Hf5Ga3–BAs(001) interface / ML-r²SCAN with HSE06 band edges (remark: this method failed a lab check) / electron barrier height: 1.05 eV
junction between Sr0.5Ba0.5ZrO3 and AgSbO3 on LaInO3(001) / an ML model of a dielectric-dependent hybrid + spin-orbit coupling (remark: this method failed a lab check) / CBO (second layer relative to the first layer): -3.52 eV
monoclinic RbCaZnCl5 [C2/c] / ML-r²SCAN+rVV10 / E_form: -2.20 eV/atom
tetragonal Zn2PAt [I-42d] / ML-r²SCAN+rVV10 / hole effective mass: 0.57 m_e
interface between Lu3Sn and a-SiO2 / ML-r2SCAN meta-GGA (remark: a learned potential made the glass; this method failed a lab check) / gate electrode EWF: 3.50 eV
monoclinic SrCaCe2As4 [P2/m], temperature: 300 / ML-r²SCAN+rVV10 / lattice contribution to the thermal conductivity at 300 K (directional average, single isotope per element, r2SCAN + BTE): 8.3 W/mK
orthorhombic Cu2ZnSiTe2S2 [Fmm2] / ML-r2SCAN meta-GGA / elastic shear modulus: 30.5 GPa
monoclinic Ag2HgGeTe4 [Pc] / ML-r2SCAN meta-GGA / average electron effective mass: 0.076 m_e
interface between crystalline NbPt and a-ZrO2, with 2 O/nm² at the interface / ML-r2SCAN meta-GGA (remark: a learned potential made the glass; this method failed a lab check) / gate electrode EWF: 4.10 eV
orthorhombic Sc5Nb6Zn [Immm] / ML-r2SCAN meta-GGA / Drude plasma frequency: 2.99 eV
amorphous Ti49Si28Sc23 oxide / ML-r2SCAN meta-GGA (remark: a learned potential made the glass) / predicted band gap E_g including band-tail states: 3.07 eV
a-Nb0.44Sc0.32Ti0.24Ox / ML-r²SCAN+rVV10 (remark: a learned potential made the glass) / elastic modulus (E): 104 GPa